Dy2CdTe4 (Fd-3m) by ML-r2SCAN and r2SCAN+rVV10 -> static εr 14.4
Fe(IO3)2 (P21) by ML-r2SCAN and HSE06 -> static εr 9.2
Ga2O4Sr (Pbcn) by ML-r2SCAN0 -> static εr 10.0
BiFe2InS10Sr4 (Pnma) by ML-r2SCAN+rVV10 and HSE06 -> static εr 14.8